Surrogate-model predictions for known or invented materials (not first-principles results)

Task: estimate the ML-r2SCAN result for Cs2 Mo3 O12 Se1 in P6₃, no. 173.
Answer: predicted band gap volume deformation potential 0.34 eV

Q: What does ML-r2SCAN+U give for La3 Mo5 Nb4 Ni2 O27 in P2₁, no. 4?
A: The predicted band gap volume deformation potential is 1.31 eV.

Task: estimate the ML-r2SCAN+U result for Ca2 La1 O6 W1 in C2/m, no. 12.
Answer: predicted band gap volume deformation potential 1.22 eV

Q: What does ML-r2SCAN+rVV10 give for BaSnSeS in Pmm2?
A: The predicted band gap volume deformation potential is 2.66 eV.